Estimates, from a fitted model

# ML-estimated work function [electronvolts]; ML-estimated bulk modulus [GPa]
Mn0.8W0.2 4.24 174